Estimated by a model fitted to DFT

According to ML-predicted HSE06, the nearest-neighbour configuration of one Ge atom in place of a host Al atom and one Li atom in place of a host Al atom in α-Al2O3 (remark: shallow levels aren't counted) has a thermodynamic charge transition level (+1/0) from the valence band of 0.85 eV.
According to ML-HSE06, a nearest-neighbor pair of interstitial Co and a Te_O substitution in monoclinic HfO2 (remark: shallow levels aren't counted) has a transition level for +5/+4 relative to the VBM of 1.13 eV.
According to surrogate HSE06, Ag at a W site next to a vacant S site in bulk 2H-WS2 (remark: shallow levels aren't counted) has a ε(0/-1) referenced to the valence band edge of 0.39 eV.
According to estimated HSE06, Cl on Si's site next to interstitial Li in 3C-SiC (remark: shallow levels aren't counted) has a +4/+3 level relative to the VBM of 0.09 eV.
At the ML-estimated HSE06 level, P on the O site paired with a Te_O substitution in rutile SnO2 in P42/mnm (remark: shallow levels aren't counted) shows a +5/+3 level relative to the VBM of 1.01 eV.
At the surrogate HSE06 level, a complex of an As atom occupying a Ga site and a Fe atom at an interstitial site in β-Ga2O3 in C2/m (remark: shallow levels aren't counted) shows a location of ε(+4/+3) above the valence band edge of 1.57 eV.
At the ML-estimated HSE06 level, Be on In's site next to Te on O's site in bixbyite In2O3 (remark: shallow levels aren't counted) shows a thermodynamic +1/-1 level above the valence band of 1.97 eV.
At the ML-estimated HSE06 level, the S_O-Si_Be complex in wurtzite BeO in P63mc (remark: shallow levels aren't counted) shows a transition level above valence band (-2/-4) of 9.32 eV.
According to ML-estimated HSE06, the first-neighbour pair formed by the B vacancy and Na on the B sublattice in zinc-blende BAs (remark: shallow levels aren't counted) has a E(0/-1) − E_VBM of 0.8 eV.
At the ML-estimated HSE06 level, the B_C-F_i complex in C in Fd-3m (remark: shallow levels aren't counted) shows a ε(-1/-2) referenced to the valence band edge of 1.68 eV.
At the ML-estimated HSE06 level, the V_Zr defect and Se substituting for O side by side in Hf0.5Zr0.5O2 in hafnia's polar orthorhombic form, with Hf and Zr in alternate (001) planes (remark: shallow levels aren't counted) shows a +2/0 ionization level above the VBM of 1.95 eV.
At the surrogate HSE06 level, the Re_Al-H_i pair in wurtzite AlN (remark: shallow levels aren't counted) shows a location of ε(+1/0) above the valence band edge of 2.98 eV.
At the surrogate HSE06 level, a complex of Pt substituting for Si and a Ni interstitial in diamond cubic Si in Fd-3m (remark: shallow levels aren't counted) shows a thermodynamic charge transition level (0/-1) from the valence band of 0.82 eV.
At the surrogate HSE06 level, S in place of one O atom beside Ag on the Si site in alpha-quartz SiO2 in P3221 (remark: shallow levels aren't counted) shows a transition level above valence band (-1/-3) of 5.1 eV.
At the ML-predicted HSE06 level, a nearest-neighbor pair of F substituting for N and As substituting for N in hexagonal GaN (remark: shallow levels aren't counted) shows a position of the +2/0 level above the VBM of 2.37 eV.
According to surrogate HSE06, the Cl_S-Si_Mo pair in bulk 2H-MoS2 (remark: shallow levels aren't counted) has a 0/-1 ionization level above the VBM of 0.26 eV.